Approximate values: calculated results with some random noise added.

According to approximate HSE06, the 3D migration energy barrier E_m for interstitial beryllium (Beᵢ) diffusion in tetragonal SrTiO₃ (I4/mcm, 2+ charge state) equals about 1.51 eV.
Going by approximate r2SCAN, the migration energy barrier along the [0 1 0] direction for interstitial lithium (Liᵢ) diffusion in θ-Al₂O₃ (C2/m, 1+ charge state) should be about 0.63 eV.
Approximate HSE06 puts the E_mig within the (1 0 0) plane for Ru migration by the interstitial mechanism in HfO2 (P21/c, monoclinic, charge +1, unpaired electrons: 1) at about 3.3 eV.
Within approximate r2SCAN, the migration energy barrier along the [0 0 1] direction for interstitial bromine (Brᵢ) diffusion in rutile GeO₂ (P4₂/mnm, 1+ charge state) comes to 0.86 eV.
For the migration energy barrier along the [1 1 0] direction for diffusion of the Sr_Ge-V_Ge complex in rutile GeO₂ (P4₂/mnm, 6- charge state) (remark: The guest and the vacancy have formal charges of one sign, so they may repel, and be kept together only by the definition), the approximate r2SCAN value is about 2.21 eV.
